- PdCo2 (I4/mmm), (213) surface: ML-DFT (r2SCAN) vacuum work function 4.60 eV
- BiIn₂K₂Sb (C2/m): ML-r2SCAN+rVV10 formation energy per atom -0.41 eV per atom
- glassy silicon yttrium hafnium zirconium oxynitride (Si₀.₃Y₀.₂₉Hf₀.₂₃Zr₀.₁₈O₁.₂₁₅N₀.₄₂₇): ML-DFT (r2SCAN) (remark: a learned potential made the glass) static relative permittivity εr 16.9
- CaAgAu4 (C2/m): ML-DFT (r2SCAN) plasma energy ħω_p 5.73 eV
- Co₇LiH₇ (I4/mmm): ML-DFT (r2SCAN) K0 163 GPa
- Cu₆Na₄O₅ (P31c): ML-r2SCAN+U+rVV10 formation energy per atom -0.98 eV per atom
- AuGa₂/ZnO (0001̄) stack: ML-DFT (r2SCAN) specific interface energy γi 0.69 J/m²
- NiSr₄O₅ (C2/m): ML-hybrid DFT (HSE06) estimated bandgap energy 3.93 eV
- non-crystalline Si0.54Sr0.2Mg0.17La0.09O1.585: an ML model of a learned potential density 3.34 g/cm³
- cubic FeS₂ (100) deposited on tetragonal Ag₂BaGeS₄ (001): ML-r2SCAN+rVV10 with HSE06 band edges valence band discontinuity ΔEv (positive if higher in FeS₂) -0.65 eV
- BiMgO2F (P4mm): ML-DFT (r2SCAN) rigidity modulus 33.2 GPa
- Sn₄Se₃S (Pmn2₁), C substituting for S: an ML model of the study of a defect (r2SCAN, against HSE06's band edges) (remark: further charges may be stable) defect formation energy at mid-gap under the most favorable growth conditions 2.93 eV
- Rh₂Pm₇Se₂ (P6̄m2): ML-DFT (r2SCAN) (remark: 4f levels left out) estimated bandgap energy 0.00 eV
- C₁₆H₆O₈Pb₂ (C2/m): ML-r2SCAN+rVV10 effective mass of electrons 2.24 mₑ
- Hg0.625Mg0.375Te/Zn0.25Cd0.4375Mg0.3125Te on CdTe(001): ML-HSE06 + SOC (remark: this method failed a lab check) valence band discontinuity ΔEv (positive if higher in Hg₀.₆₂₅Mg₀.₃₇₅Te) 0.24 eV
- SrAl3 (Pm-3m), (110) surface: ML-r2SCAN+rVV10 surface energy per unit area 0.77 J/m²
- Hg₆Cu₄Ti₂₀N₅O₅ (P3̄m1): ML-PBEsol+U (remark: without LO-TO splitting) ω_max(Γ) 624 cm⁻¹
- AlFeGe₂O₇ (F4̄3m): ML-r2SCAN+rVV10 rigidity modulus 103 GPa
- Sc₂Ru (Pmmn), (110) face: an ML model of the study of adsorption in HSE06+D4 (starting from r2SCAN's structures) energy change on hydrogen adsorption using the HSE06 hybrid functional with Grimme's D4 dispersion -1.27 eV
- Zr₇Yb₄As₆ (Im3̄m): ML-DFT (r2SCAN) plasma energy ħω_p 1.76 eV
- CuScYO₄ (Fd3̄m), (100) face: ML-DFT (r2SCAN) ionisation energy 5.24 eV
- bilayer of WCu₂Se₄: ML-r2SCAN+rVV10 (remark: this method failed a lab check) energy per unit area required to separate the layers 0.311 J/m²
- GaNiLa₃S₇ (P6₃), (112̄0) face, from the bulk band edges: ML-hybrid DFT (HSE06) ionisation energy 4.77 eV
- glassy lanthanum silicon yttrium oxynitride (La₀.₇₁Si₀.₂₃Y₀.₀₆O₁.₁₇₅N₀.₂₉₄): an ML model of a learned potential density 5.52 g/cm³